# Values estimated by a neural network for materials that may not exist (not first-principles results)

C10H16W4S2 (P-1) was studied in ML-HSE, where its predicted E_g equals 2.48 eV.

Within ML-HSE, Ba2Ta3TiAgS10 (P3m1) is found to have a predicted E_g of 0.00 eV.

Within ML-HSE, ScGa₄S₈ (F-43m) is found to have a predicted E_g of 0.00 eV.

Within ML-HSE, YFBr2 (P63/mmc) is found to have a predicted E_g of 5.05 eV.

CdSnCl₆ (R3) was studied in ML-HSE, where its predicted E_g equals 3.90 eV.

TaV₃Fe₄O₁₆ (Cmmm) was studied in ML-PBE0, where its predicted E_g equals 4.02 eV.

Sc6Te4Se3S2 (Pca21) was studied in ML-QSGW, where its predicted E_g equals 1.50 eV.

Within ML-HSE, Sc₂CrO₆ (P4₂/mnm) is found to have a predicted E_g of 1.34 eV.

Within ML-HSE, Ca₃ZrF₁₀ (Cmcm) is found to have a predicted E_g of 8.38 eV.

Within ML-HSE, EuSnO₃Br (C2/m) is found to have a predicted E_g of 2.77 eV.

Mg₄Ti₆N₁₂Te (I-43m) was studied in ML-HSE, where its predicted E_g equals 2.08 eV.

Within ML-HSE, BiMnO(AsO₄) (P-1) is found to have a predicted E_g of 3.66 eV.

Within ML-HSE, C21H13IO (P-1) is found to have a predicted E_g of 2.85 eV.

Within ML-HSE, Rh₅Ir (C2/m) is found to have a predicted E_g of 0.00 eV.

LiHgZn₃InTe₆ (C2) was studied in ML-HSE, where its predicted E_g equals 1.79 eV.

Within ML-HSE, BaCaCu(AsO₄)₂ (P-1) is found to have a predicted E_g of 4.26 eV.